Properties predicted by machine learning for real and hypothetical materials:

Calculations on a (010) slab of Zn2HfS4 (Cmmm) (from the bulk band edges) with ML-r2SCAN meta-GGA yield an electron affinity of 4.99 eV.

Calculations on GdAsO4 (I4_1/a) with ML-r2SCAN meta-GGA yield an electronic polarisability of 8.1 Å³ per formula unit.

Calculations on Si3Zr2NbC6 (C2/m) with ML-r2SCAN meta-GGA yield an absorption of a small sphere in water (700 to 1350 nm) of 8.07 μm²/μm³.

Calculations on MnC4O2I2 (P2_1/c) with ML-r²SCAN+rVV10 shifted to the HSE06 gap yield an onset of direct absorption at 10 per μm of 4.28 eV.

With ML-r²SCAN+U, we obtain for InMo(BF4)F2 (C2) a highest longitudinal phonon frequency at gamma of 1098 cm-1.

Calculations on LiH15C17IN9 (P-1) with ML-r²SCAN+rVV10 yield a volume of 11.3 Å³ per atom.

With ML-r2SCAN meta-GGA, we obtain for Ta3AgSi (Pc) a sunlight absorbed by an opaque piece of 44.1 %.

Calculations on La2O2(SiN2) (P-3m1) (at 300 kelvin) with ML-r2SCAN meta-GGA yield a lattice thermal diffusivity of 1.76 mm²/s.

With ML-r2SCAN meta-GGA, we obtain for Ba12Hf4Sn4Rh9Au6 (Cccm) a hydrostatic bulk modulus of 46 GPa.

Calculations on Ba2BiAlO6 (C2/m) with ML-r²SCAN+U shifted to the HSE06 gap yield a refractive index at long wavelengths of 2.11.

With ML-r2SCAN meta-GGA, we obtain for FeHfN2 (C2/m) a largest atomic moment of 3.10 μB.

Calculations on BAs4 (Pa-3) with ML-r2SCAN meta-GGA yield a states at the Fermi level of 0.213 per eV per atom.

With ML-r²SCAN with HSE06 band edges, we obtain for Cs_{i} in YCsSe2 (P2_12_12_1) (in the growth regime where the defect forms most readily) (remark: further charges may be stable) a formation energy with Fermi level at valence band top (charge 0) of 2.55 eV.

With ML-r2SCAN meta-GGA, we obtain for Ba3CaGa3Sn (R-3m) a highest plasma frequency of 2.14 eV.

Calculations on C13H17BrCl2N2OPtS (P-1) with ML-r²SCAN+rVV10 shifted to the HSE06 gap yield a predicted onset above band gap of 0.091 eV.

Calculations on Cu3Au(111) on a TiSi-terminated Ti5Si3(0001) (Mn5Si3 type) substrate with ML-r²SCAN+rVV10 (remark: this method failed a lab check) yield a work of adhesion (at most twice the metal's surface energy) of 3.02 J/m².